Machine-learning estimates, not calculations

When the Se_O substitutional defect adjacent to the N_O substitutional defect in monoclinic ZrO2 is calculated with ML-estimated HSE06 (remark: shallow levels aren't counted), the thermodynamic +5/+4 level above the valence band is 1.26 eV. When the 1NN complex of Ga substituting for Al with Nb substituting for Al in theta-Al2O3 [C2/m] is calculated with ML-estimated HSE06, the energy released by the reaction Ga_Al(0) + Nb_Al(-1) → Ga_Al–Nb_Al(-1) is 0.15 eV.